Predictions of a model fitted to DFT for possibly hypothetical materials:

Within ML-r2SCAN with hybrid band edges, the interface between a-Hf0.8Al0.2O1.38N0.35 and GaN (remark: a learned potential made the glass; this method failed a lab check) is found to have a ΔE_c (Hf0.8Al0.2O1.38N0.35 minus GaN) of 1.45 eV. the interface between a-Sm0.6Ti0.4O1.7 and SiGe was studied in ML-r2SCAN with hybrid band edges (remark: a learned potential made the glass; this method failed a lab check; 4f levels left out), where its ΔE_c (Sm0.6Ti0.4O1.7 minus SiGe) equals 1.59 eV. Within ML-r2SCAN with hybrid band edges, the interface between a-Sr0.7Si0.3O1.3 and 4H-SiC (remark: a learned potential made the glass; this method failed a lab check) is found to have a ΔE_c (Sr0.7Si0.3O1.3 minus 4H-SiC) of 0.56 eV. the interface between a-Nb0.8Mg0.2O1.6N0.4 and InGaSb2 was studied in ML-r2SCAN with hybrid band edges (remark: a learned potential made the glass; this method failed a lab check), where its ΔE_c (Nb0.8Mg0.2O1.6N0.4 minus InGaSb2) equals 1.30 eV. Within ML-r2SCAN with hybrid band edges, amorphous Mg0.7Be0.3O1 on InGaSb2 (remark: a learned potential made the glass; this method failed a lab check) is found to have a ΔE_c (Mg0.7Be0.3O1 minus InGaSb2) of 3.00 eV. Within ML-r2SCAN with hybrid band edges, amorphous Nb0.7Ti0.3O2.35 on 3C-SiC (remark: a learned potential made the glass; this method failed a lab check) is found to have a ΔE_c (Nb0.7Ti0.3O2.35 minus 3C-SiC) of 0.74 eV. Within ML-r2SCAN with hybrid band edges, the interface between a-Zr0.7Er0.3O1.85 and InGaP2 (remark: a learned potential made the glass; this method failed a lab check; 4f levels left out) is found to have a ΔE_c (Zr0.7Er0.3O1.85 minus InGaP2) of 1.61 eV. Within ML-r2SCAN with hybrid band edges, the interface between a-Zr0.7Al0.3O1.35N0.34 and 4H-SiC (remark: a learned potential made the glass; this method failed a lab check) is found to have a ΔE_c (Zr0.7Al0.3O1.35N0.34 minus 4H-SiC) of 0.09 eV. amorphous B0.5La0.5O0.91N0.39 on GaN was studied in ML-r2SCAN with hybrid band edges (remark: a learned potential made the glass; this method failed a lab check), where its ΔE_c (B0.5La0.5O0.91N0.39 minus GaN) equals 1.93 eV. Within ML-r2SCAN with hybrid band edges, the interface between a-Si0.8Sc0.2O1.38N0.35 and InAs (remark: a learned potential made the glass; this method failed a lab check) is found to have a ΔE_c (Si0.8Sc0.2O1.38N0.35 minus InAs) of 4.32 eV. amorphous Ho1O0.91N0.39 on 3C-SiC was studied in ML-r2SCAN with hybrid band edges (remark: a learned potential made the glass; this method failed a lab check; 4f levels left out), where its ΔE_c (Ho1O0.91N0.39 minus 3C-SiC) equals 1.72 eV. the interface between a-SiSnO4 and 1L MoTe2 was studied in ML-r2SCAN with hybrid band edges (remark: a learned potential made the glass; this method failed a lab check), where its ΔE_c (SiSnO4 minus MoTe2) equals -0.40 eV. Within ML-r2SCAN with hybrid band edges, amorphous Y0.7Zr0.3O1.41N0.16 on 4H-SiC (remark: a learned potential made the glass; this method failed a lab check) is found to have a ΔE_c (Y0.7Zr0.3O1.41N0.16 minus 4H-SiC) of 0.07 eV. Within ML-r2SCAN with hybrid band edges, amorphous Ba2Nd2O5 on GaN (remark: a learned potential made the glass; this method failed a lab check; 4f levels left out) is found to have a ΔE_c (Ba2Nd2O5 minus GaN) of 1.12 eV. the interface between a-Hf0.9Sc0.1O1.67N0.19 and Si was studied in ML-r2SCAN with hybrid band edges (remark: a learned potential made the glass; this method failed a lab check), where its ΔE_c (Hf0.9Sc0.1O1.67N0.19 minus Si) equals 1.35 eV. the interface between a-La2O3 and Ga2AsSb was studied in ML-r2SCAN with hybrid band edges (remark: a learned potential made the glass; this method failed a lab check), where its ΔE_c (La2O3 minus Ga2AsSb) equals 2.45 eV. Within ML-r2SCAN with hybrid band edges, amorphous Nd0.6Al0.4O1.5 on InGaAs2 (remark: a learned potential made the glass; this method failed a lab check; 4f levels left out) is found to have a ΔE_c (Nd0.6Al0.4O1.5 minus InGaAs2) of 2.86 eV. the interface between a-Al0.9Sc0.1O0.91N0.39 and Si was studied in ML-r2SCAN with hybrid band edges (remark: a learned potential made the glass; this method failed a lab check), where its ΔE_c (Al0.9Sc0.1O0.91N0.39 minus Si) equals 1.30 eV. Within ML-r2SCAN with hybrid band edges, the interface between a-Ti0.9Al0.1O1.42N0.35 and GaN (remark: a learned potential made the glass; this method failed a lab check) is found to have a ΔE_c (Ti0.9Al0.1O1.42N0.35 minus GaN) of 0.30 eV. the interface between a-Al0.8Zr0.2O1.6 and AlGaAs2 was studied in ML-r2SCAN with hybrid band edges (remark: a learned potential made the glass; this method failed a lab check), where its ΔE_c (Al0.8Zr0.2O1.6 minus AlGaAs2) equals 1.49 eV. the interface between a-Al0.5Dy0.5O1.09N0.27 and 4H-SiC was studied in ML-r2SCAN with hybrid band edges (remark: a learned potential made the glass; this method failed a lab check; 4f levels left out), where its ΔE_c (Al0.5Dy0.5O1.09N0.27 minus 4H-SiC) equals 0.41 eV. Within ML-r2SCAN with hybrid band edges, the interface between a-Be0.6Hf0.4O1.4 and 4H-SiC (remark: a learned potential made the glass; this method failed a lab check) is found to have a ΔE_c (Be0.6Hf0.4O1.4 minus 4H-SiC) of 1.33 eV. Within ML-r2SCAN with hybrid band edges, the interface between a-RaMgO2 and GaN (remark: a learned potential made the glass; this method failed a lab check) is found to have a ΔE_c (RaMgO2 minus GaN) of 0.95 eV. Within ML-r2SCAN with hybrid band edges, the interface between a-As0.7Zr0.3O2.35 and 4H-SiC (remark: a learned potential made the glass; this method failed a lab check) is found to have a ΔE_c (As0.7Zr0.3O2.35 minus 4H-SiC) of 1.09 eV. Within ML-r2SCAN with hybrid band edges, the interface between a-Nb2Ti2O9 and GaN (remark: a learned potential made the glass; this method failed a lab check) is found to have a ΔE_c (Nb2Ti2O9 minus GaN) of 0.71 eV. Within ML-r2SCAN with hybrid band edges, the interface between a-Hf0.6Ta0.4O2.2 and GaN (remark: a learned potential made the glass; this method failed a lab check) is found to have a ΔE_c (Hf0.6Ta0.4O2.2 minus GaN) of 1.59 eV. Within ML-r2SCAN with hybrid band edges, the interface between a-Lu0.6P0.4O1.9 and InAs (remark: a learned potential made the glass; this method failed a lab check) is found to have a ΔE_c (Lu0.6P0.4O1.9 minus InAs) of 4.43 eV. the interface between a-Hf0.9Al0.1O1.95 and SiGe was studied in ML-r2SCAN with hybrid band edges (remark: a learned potential made the glass; this method failed a lab check), where its ΔE_c (Hf0.9Al0.1O1.95 minus SiGe) equals 2.08 eV. Within ML-r2SCAN with hybrid band edges, the interface between a-Ti0.6Hf0.4O2 and 4H-SiC (remark: a learned potential made the glass; this method failed a lab check) is found to have a ΔE_c (Ti0.6Hf0.4O2 minus 4H-SiC) of -0.13 eV. Within ML-r2SCAN with hybrid band edges, the interface between a-Nd0.7La0.3O1.5 and Si (remark: a learned potential made the glass; this method failed a lab check; 4f levels left out) is found to have a ΔE_c (Nd0.7La0.3O1.5 minus Si) of 1.65 eV. Within ML-r2SCAN with hybrid band edges, after melting in r2SCAN, the interface between a-Si0.9Al0.1O1.95 and Si (remark: this method failed a lab check) is found to have a ΔE_c (Si0.9Al0.1O1.95 minus Si) of 3.00 eV. the interface between a-La0.5Si0.5O1.27N0.32 and 4H-SiC was studied in ML-r2SCAN with hybrid band edges (remark: a learned potential made the glass; this method failed a lab check), where its ΔE_c (La0.5Si0.5O1.27N0.32 minus 4H-SiC) equals 1.40 eV.